# Neural-network predictions for real and hypothetical materials (not first-principles results)

When ThHfO4 (thorium hafnium oxide) (I41/a) is calculated with ML-r2SCAN meta-GGA, the me* is 2.15 m_e. When Si6H11FO2 (P21/c) is calculated with ML-r2SCAN+rVV10, the me* is 1.83 m_e. When AgSnF6 (silver tin fluoride) (P-1) is calculated with ML-r2SCAN+rVV10, the me* is 19.7 m_e. When N22H24S2 (P-1) is calculated with ML-r2SCAN+rVV10, the me* is 6.2 m_e. When K4Rb2BiSb (potassium rubidium bismuth antimonide) (P-6m2) is calculated with ML-r2SCAN+rVV10, the me* is 0.139 m_e. We ran ML-r2SCAN+rVV10 on Ba6AsP2N (P21/c) and found that its me* is 0.41 m_e. When InTiNbO6 (indium titanium niobium oxide) (P-31c) is calculated with ML-r2SCAN meta-GGA, the me* is 1.32 m_e. When Rh2SeSCl2 (Cm) is calculated with ML-r2SCAN+rVV10, the me* is 0.62 m_e. When cubic potassium hexabromopalladate is calculated with ML-r2SCAN+rVV10, the me* is 0.38 m_e. We ran ML-r2SCAN+rVV10 on aluminium arsenite (AlAsO3) (C2221) and found that its me* is 1.22 m_e. We ran ML-HSE06 with spin-orbit coupling where it matters, over all directions on Ba8SrCa3Bi8 (R32) (carriers: electrons) and found that its me* is 0.42 m_e. When Sr4Ca6(O2)(PO4)6 (P-3) is calculated with ML-r2SCAN meta-GGA, the me* is 3.6 m_e. When Cs2BiIO6 (Fm-3m) is calculated with ML-r2SCAN meta-GGA, the me* is 0.31 m_e. When Ba2ZrH8 (I-42m) is calculated with ML-r2SCAN meta-GGA, the me* is 1.24 m_e. We ran ML-r2SCAN meta-GGA on Gd7TmMo12O48 (gadolinium thulium molybdenum oxide) (Cm) and found that its me* is 3.5 m_e. We ran ML-r2SCAN+rVV10 on Ga4MgTe3Se2S2 (P21/m) and found that its me* is 0.31 m_e. When NpTl2Br5Cl (I4mm) is calculated with ML-r2SCAN+rVV10, the me* is 10.8 m_e. We ran ML-r2SCAN meta-GGA on Al3Be2BS8 (P1) and found that its me* is 0.57 m_e. When RuKH2Cl8 (P-1) is calculated with ML-r2SCAN+rVV10, the me* is 11.3 m_e. When LiH2SI (Pmma) is calculated with ML-r2SCAN+rVV10, the me* is 0.54 m_e. When C25H35AsO4 (P1) is calculated with ML-r2SCAN+rVV10, the me* is 10.1 m_e. When GeH6CI3N4 (Pna21) is calculated with ML-r2SCAN meta-GGA, the me* is 1.73 m_e. We ran ML-r2SCAN meta-GGA on Sm2Te4O11 (C2/c) and found that its me* is 2.13 m_e. When SrBa2B2S6 (C2/m) is calculated with ML-r2SCAN+rVV10, the me* is 0.80 m_e.